compound & symmetry & system & theory & remark & result \\
\hline
cubic Ca2LaBi3O8 & Fd-3m & - & ML-DFT-HSE06 & - & predicted bandgap energy 3.4 eV \\
FeGe2Pt3C3 & P3m1 & (0001) surface & ML-DFT-r2SCAN & - & surface energy 1.0 J/m² \\
In(101) on Na2O(111) (antifluorite structure) & - & - & ML-r2SCAN+rVV10 with HSE06 band edges & - & n-type Schottky barrier 1.5 eV \\
monoclinic ScYS3 & C2/m & - & ML-r2SCAN+rVV10 & - & formation energy -2.3 eV/atom \\
monoclinic B3Te2S2 & C2/m & - & ML-r2SCAN+rVV10 & - & formation energy -0.1 eV/atom \\
tetragonal Zr2NiSi4Te2 & I4/mmm & - & ML-DFT-r2SCAN & - & ρ(300 K) 27 micro-ohm cm \\
fcc Pt(111)/tetragonal Ir3Si(001) junction & - & - & ML-r2SCAN+rVV10 & this method failed a lab check & work of separation (WoS) 5.1 J/m² \\
amorphous Si68Sn25B7 oxide & - & - & ML-r2SCAN with HSE06's shift & a learned potential made the glass; this method failed a lab check & predicted Eg (Tauc) 4.5 eV \\
amorphous MgZrOxNy (Mg:Zr = 51:49, O:N = 61:39) & - & - & ML-r2SCAN+rVV10 & a learned potential made the glass & mass density 4.4 g/cm^3 \\
InP with a Ba0.8Ga0.2O0.8N0.2 overlayer & - & - & ML-r2SCAN with hybrid band edges & a learned potential made the glass; this method failed a lab check & conduction-edge offset (Ba0.8Ga0.2O0.8N0.2 minus InP) 1.1 eV \\
MoAl5 on GaSb(110) & - & - & ML-DFT-r2SCAN & - & specific interface energy γi 1.1 J/m² \\
TiAl3 contact to AlAs(110) & - & - & ML-DFT-r2SCAN & - & specific interface energy γi 1.2 J/m² \\
Al0.3125Ga0.6875P/GaP0.875Sb0.125 on InP(110) & - & - & ML-HSE06 with spin–orbit coupling & this method failed a lab check & conduction band step from Al0.3125Ga0.6875P to GaP0.875Sb0.125 -0.1 eV \\
monoclinic Co4Dy2O9 & P21/c & - & ML-DFT-r2SCAN & - & shear modulus 97 GPa \\
Ba2Ni(BO3)2 & R-3m & - & ML-r2SCAN+U & - & electron effective mass m* 8 m₀ \\
tetragonal MnAu3Zn4 (114) surface & I4/mmm & - & ML-DFT-r2SCAN & - & r²SCAN adsorption energy of H 0.0 eV \\